- amorphous Si54N16B26H4 at 2.540 g/cm³: ML-r2SCAN (remark: a learned potential made the glass) DC dielectric constant 18.0
- amorphous Pb24.5Zr8P7.6O59.8: ML-r2SCAN (remark: a learned potential made the glass) DC dielectric constant 18.4
- amorphous Si58Ge34Al8 oxynitride with 44% N: ML-r2SCAN (remark: a learned potential made the glass) DC dielectric constant 7.23
- amorphous Si11.5Zn11.5Ge10.4Hf3.7O62.8: ML-r2SCAN (remark: a learned potential made the glass) DC dielectric constant 8.4
- amorphous Zr18.7Y11.6Si4.9O64.7: ML-r2SCAN (remark: a learned potential made the glass) DC dielectric constant 19.0
- amorphous La36.2Si3.1O60.6: ML-r2SCAN (remark: a learned potential made the glass) DC dielectric constant 25.4
- non-crystalline magnesium gallium aluminum oxide (Ga/(Mg+Ga+Al) = 0.27, Al/(Mg+Ga+Al) = 0.23): ML-r2SCAN (remark: a learned potential made the glass) DC dielectric constant 10.0
- amorphous Bi20.7Zr15.6Si2.7O47.6N13.4: ML-r2SCAN (remark: a learned potential made the glass) DC dielectric constant 26.0
- amorphous In76Mg9Co10Zn5 oxide: ML-r2SCAN (remark: a learned potential made the glass) DC dielectric constant 15.5
- amorphous Hf97Sc3 oxide: ML-r2SCAN (remark: a learned potential made the glass) DC dielectric constant 19.3
- amorphous In7Ge5Se88: ML-r2SCAN (remark: a learned potential made the glass) DC dielectric constant 10.3
- amorphous Ti22Si11.3O66.7: ML-r2SCAN (remark: a learned potential made the glass) DC dielectric constant 14.0
- amorphous hafnium-silicon-tellurium-sulfur (21 at.% Hf, 46 at.% Si, 12 at.% Te and 21 at.% S): ML-r2SCAN (remark: a learned potential made the glass) DC dielectric constant 15.2
- amorphous Hf19.1Si7.8Ta5.5O67.6: ML-r2SCAN (remark: a learned potential made the glass) DC dielectric constant 13.7
- amorphous Si24.3Al13.8Sr3.8O27.9N30.2: ML-r2SCAN (remark: a learned potential made the glass) DC dielectric constant 8.6
- amorphous La34Al3.2Si2.4O60.5: ML-r2SCAN (remark: a learned potential made the glass) DC dielectric constant 24.4
- amorphous germanium-phosphorus-selenium-sulfur (20 at.% Ge, 23 at.% P, 4 at.% Se and 53 at.% S): ML-r2SCAN (remark: a learned potential made the glass) DC dielectric constant 7.49
- amorphous Si30.6Mg13.8O16.7N38.9: ML-r2SCAN (remark: a learned potential made the glass) DC dielectric constant 9.1
- amorphous germanium-antimony-selenium (21 at.% Ge, 22 at.% Sb and 57 at.% Se): ML-r2SCAN (remark: a learned potential made the glass) DC dielectric constant 19.1
- amorphous Hf20.4Y11.3Si3.5O64.8: ML-r2SCAN (remark: a learned potential made the glass) DC dielectric constant 17.5
- amorphous Si27.4Hf5.5Zr3.7O44.4N19: ML-r2SCAN (remark: a learned potential made the glass) DC dielectric constant 8.2
- amorphous Y22As6Se72: ML-r2SCAN (remark: a learned potential made the glass) DC dielectric constant 15.6
- amorphous Sn21.1Ta9.6In1.3O68.1: ML-r2SCAN (remark: a learned potential made the glass) DC dielectric constant 15.7
- amorphous Al18Mg14.8P7.2O59.9: ML-r2SCAN (remark: a learned potential made the glass) DC dielectric constant 7.7